Machine-learning estimates, not calculations

{"formula": "PtS (110) [P4₂/mmc]/Sr₂NBr (101̄1) [R3̄m]", "xc": "surrogate r2SCAN+rVV10", "work of separation [J/m²]": 1.29}
{"formula": "Tb (0001) [P6₃/mmc]/VTc (110) [Pm3̄m]", "xc": "surrogate r2SCAN+rVV10", "work of separation [J/m²]": 3.58}